At the ML-r²SCAN+rVV10 level, barium zinc tungstate (R-3m, no. 166) shows a mh* of 2.35 m0.

According to ML-DFT-HSE06, CdBeGe2As4 (I-4, no. 82) has an estimated band-gap energy of 1.07 eV.

At the ML model of the study of adsorption in HSE06 (starting from r²SCAN's structures) level, the (010) surface of Sc2Pt2Ga (C2/c) shows an adsorption energy E_ads of H2O calculated with the HSE06 hybrid functional of -0.90 eV.

At the ML-r²SCAN+rVV10 with HSE06 band edges level, Hg_Be in BeHg2Se3 (Imm2, no. 44) (under the most favorable growth conditions for the defect) (remark: further charges may be stable) shows a formation energy (EF = Eg/2) of 0.07 eV.

At the ML-r²SCAN with HSE06's shift level, melt-quenched amorphous Hf16.9Zr13.2Al6.6O49.3N13.9 (remark: a learned potential made the glass; this method failed a lab check) shows an estimated Tauc gap of 3.79 eV.

At the ML-DFT-HSE06 level, Ho_Ca in Ca7As2S10 (P63/mcm, no. 193) (remark: further charges may be stable; 4f levels left out) shows a (1+/0) donor level above the valence band of 2.02 eV.

At the ML-DFT-HSE06 level, SrY2Sn6Se7O9 (Pm, no. 6) shows an estimated band-gap energy of 1.52 eV.

According to ML-DFT-HSE06, Ge(TeO3)2 (P21/c, no. 14) has an optical permittivity ε_opt of 3.49.

At the ML-DFT-HSE06 level, C18H17SrFNOS (P21) shows an estimated band-gap energy of 3.23 eV.

According to ML-DFT-r2SCAN, the (001) surface of Hf2ZnGe2 (C2/m) has a specific surface energy of 1.22 J m-2.

At the ML-r²SCAN+rVV10 with HSE06 band edges level, hexagonal CdSe (10-10) deposited on tetragonal ThOSe (001) shows a valence-band edge of CdSe above that of ThOSe of 0.22 eV.

According to ML-DFT-r2SCAN, Zr3Pt2RhAl3 (P-62m) has an estimated band-gap energy of 0.00 eV.

According to ML-r²SCAN+rVV10 with HSE06 band edges, Ti_Ga in GaB2Sb3 (Cmcm, no. 63) (under the most favorable growth conditions for the defect) (remark: further charges may be stable) has a formation energy (EF = Eg/2) of 1.99 eV.

At the ML-r²SCAN with HSE06 band edges level, O vacancy in PbAl2Ti2O8 (P-3) (remark: further charges may be stable) shows a (1+/0) donor level above the valence band of 3.26 eV.

At the ML-DFT-r2SCAN level, melt-quenched amorphous Ta-doped Al2O3 (10 cation % Ta) (remark: a learned potential made the glass) shows a static k value of 9.6.

At the ML-DFT-r2SCAN level, sodium selenoantimonate (Fmm2, no. 42) (remark: without LO-TO splitting) shows a highest optical phonon frequency at Γ of 264 1/cm.

According to ML-r²SCAN+rVV10, D019 Ti3Al (0001) on a B1 LiF (100) substrate (remark: this method failed a lab check) has an interfacial work of separation of 0.48 J m-2.

According to ML-r²SCAN+rVV10, the (01-12) face of Sn2Te3 (P-3m1, no. 164) has an electron work function of 4.73 eV.

According to ML-r²SCAN+rVV10, face-centered cubic Au (110) on a tetragonal BaTiO3 (100) substrate, lattice match 3 (remark: this method failed a lab check) has an interfacial work of separation of 1.02 J m-2.

According to ML-r²SCAN+rVV10, the (130) face of Ba3Pd2As3 (Cmcm, no. 63) has an electron work function of 3.14 eV.

According to ML-DFT-HSE06, Cr8H6Cd2I4O4 (P4mm, no. 99) has an estimated band-gap energy of 0.99 eV.

At the ML-DFT-r2SCAN level, LiTiSiP3O12 (P-1, no. 2) shows an estimated band-gap energy of 3.24 eV.

At the ML model of the study of a defect (r²SCAN+rVV10, against HSE06's band edges, with one trapped carrier's self-interaction removed) level, Li_Cd in CdInPS (R3m, no. 160) (remark: further charges may be stable) shows a defect formation energy at mid-gap under the most favorable growth conditions of 0.71 eV.

According to ML-DFT-r2SCAN, the (113) surface of TmZrGe4 (Amm2) has a specific surface energy of 1.21 J m-2.

At the ML-r²SCAN+rVV10 level, melt-quenched amorphous IGTO (Ga:Sn:In = 64:22:14) (remark: a learned potential made the glass) shows an energy of formation of -1.91 eV per atom.

According to ML-r²SCAN+rVV10, V(110) on SrMoO4(112) (scheelite structure) (remark: this method failed a lab check) has an interfacial work of separation of 2.26 J m-2.

At the ML-DFT-r2SCAN level, BaCoZn2Ga (P4/mmm) shows a Drude plasma frequency of 2.12 eV.

According to ML-DFT-r2SCAN, CuSe2 on c-BN(001) has an interface energy E_int of 4.00 J m-2.

At the ML model of the study of a defect (r²SCAN+rVV10, against HSE06's band edges) level, interstitial H in Ba3Mg2Cu2P4 (P-3m1) (remark: further charges may be stable) shows a defect formation energy at mid-gap under the most favorable growth conditions of 0.76 eV.

According to ML-DFT-r2SCAN, ThTa3Ni2 (P6/mmm, no. 191) has a rigidity modulus of 61 GPa.

According to ML-DFT-r2SCAN, NbCu3Ni2 (Cmmm, no. 65) has a rigidity modulus of 68 GPa.

According to ML-DFT-r2SCAN, ReO3 on AlGaN2(000-1) has an interface energy E_int of -2.95 J m-2.